ML estimates for possibly hypothetical materials (not simulated directly).

When the (110) Sc₅Te₆In₂ surface (P4₃32) is calculated with ML-r2SCAN+rVV10, the surface energy γ is 0.62 J m⁻².

We ran ML-r²SCAN on the (031) LaHf₂Fe₃ surface (Pnma) and found that its surface energy γ is 1.44 J m⁻².